Estimated by a model fitted to DFT

compound, functional, remark, work of separation [J/m²]
Zr(10-11) [P63/mmc] on HfSe2(0001) [P-3m1], estimated r2SCAN+rVV10, this method failed a lab check: work of separation, 1.81
Ti(10-10) [P63/mmc] on Sn(101) [I41/amd], estimated r2SCAN+rVV10, -, 3.23
KBr(110) (rock salt structure)–Al3Sc(111) interface, estimated r2SCAN+rVV10, this method failed a lab check: a work of adhesion's change between two substrates, 0.39
I4/mmm Na4OI2(001) on P21/c TaON(100), estimated r2SCAN+rVV10, -, 0.33